1. Zr3SeO5 in Pmn21: ML-r2SCAN+rVV10 (remark: without LO-TO splitting) highest Γ-point phonon frequency 712 1/cm
2. monoclinic RbSO₃F in No. 14: ML-DFT (r2SCAN) (remark: without LO-TO splitting) highest Γ-point phonon frequency 1302 1/cm
3. CaBeCd2SiAsP3 in C2: ML-r2SCAN+rVV10 (remark: without LO-TO splitting) highest Γ-point phonon frequency 532 1/cm
4. tetragonal Bi₂Al₇Ca₂BO₁₇ in No. 119: ML-DFT (r2SCAN) (remark: without LO-TO splitting) highest Γ-point phonon frequency 1073 1/cm
5. monoclinic CaSr₅Se₆ in No. 12: ML-r2SCAN+rVV10 (remark: without LO-TO splitting) highest Γ-point phonon frequency 196 1/cm
6. orthorhombic In₃Ag₃Pb₃Tl₂KSe₁₂ in No. 74: ML-DFT (r2SCAN) (remark: without LO-TO splitting) highest Γ-point phonon frequency 190 1/cm
7. orthorhombic Au₄MgK₂S₄ in No. 72: ML-DFT (r2SCAN) (remark: without LO-TO splitting) highest Γ-point phonon frequency 388 1/cm
8. triclinic ZrMg₃Rb₄O₂F₁₀ in No. 2: ML-PBEsol+U (remark: without LO-TO splitting) highest Γ-point phonon frequency 694 1/cm
9. LiMgRhF6 in P-31c: ML-DFT (r2SCAN) (remark: without LO-TO splitting) highest Γ-point phonon frequency 597 1/cm
10. monoclinic CuAgGeTe₃ in No. 9: ML-DFT (r2SCAN) (remark: without LO-TO splitting) highest Γ-point phonon frequency 223 1/cm
11. monoclinic LaTlNa₂F₈ in No. 6: ML-r2SCAN0 (remark: without LO-TO splitting) highest Γ-point phonon frequency 482 1/cm
12. BiO2 in F-43m: ML-DFT (r2SCAN) (remark: without LO-TO splitting) highest Γ-point phonon frequency 550 1/cm
13. K3In(BO3)2 in Pnnm: ML-DFT (r2SCAN) (remark: without LO-TO splitting) highest Γ-point phonon frequency 1352 1/cm
14. Ba3Mn2Fe2O5Se2 in I4/mmm: ML-DFT (r2SCAN) (remark: without LO-TO splitting) highest Γ-point phonon frequency 522 1/cm
15. Al2HfBr8 in Pnnm: ML-r2SCAN+U+rVV10 (remark: without LO-TO splitting) highest Γ-point phonon frequency 452 1/cm
16. tetragonal ordered Cd₀.₄Zn₀.₆Se₀.₂S₀.₈ in No. 119: ML-DFT (r2SCAN) (remark: without LO-TO splitting) highest Γ-point phonon frequency 320 1/cm